Estimated by a model fitted to DFT

{"formula": "I-42d CuInSe2(101) on C2/m Sc2Si2O7(010)", "xc": "ML-r²SCAN+rVV10", "W_sep [J/m2]": 0.59}
{"formula": "cubic LaSe(100) on orthorhombic Ag2SO4(001)", "xc": "ML-r²SCAN+rVV10", "remark": "this method failed a lab check: work of separation", "W_sep [J/m2]": 1.44}
{"formula": "cubic Bi2Ir2O7(110) on cubic FeCo(110)", "xc": "ML-r²SCAN+rVV10", "W_sep [J/m2]": 3.01}
{"formula": "tetragonal TiAl(001) on cubic NdPt2(100)", "xc": "ML-r²SCAN+rVV10", "W_sep [J/m2]": 4.38}
{"formula": "cubic Ba2MgWO6(110) on tetragonal Si3Ge(112) [diamond structure (110)]", "xc": "ML-r²SCAN+rVV10", "W_sep [J/m2]": 1.66}
{"formula": "cubic HoN(100) on tetragonal Rb2CaH4(001)", "xc": "ML-r²SCAN+rVV10", "W_sep [J/m2]": 0.39}
{"formula": "cubic HfIr3(100) on tetragonal MgAs4(101)", "xc": "ML-r²SCAN+rVV10", "remark": "this method failed a lab check: work of separation", "W_sep [J/m2]": 3.18}
{"formula": "orthorhombic IrGe(001) on cubic SrTiO3(100)", "xc": "ML-r²SCAN+rVV10", "remark": "this method failed a lab check: work of separation", "W_sep [J/m2]": 1.21}
{"formula": "tetragonal Ba2Nb5O9(001) on tetragonal AgGaS2(101)", "xc": "ML-r²SCAN+rVV10", "remark": "this method failed a lab check: work of separation", "W_sep [J/m2]": 1.12}
{"formula": "tetragonal PbTiO3(100) on cubic PbSe(110)", "xc": "ML-r²SCAN+rVV10", "W_sep [J/m2]": 0.65}
{"formula": "tetragonal Ba3In2O6(001) on cubic BaSnO3(110)", "xc": "ML-r²SCAN+rVV10", "W_sep [J/m2]": 0.86}
{"formula": "hexagonal NiSb(0001) on tetragonal NbRu(111)", "xc": "ML-r²SCAN+rVV10", "W_sep [J/m2]": 4.08}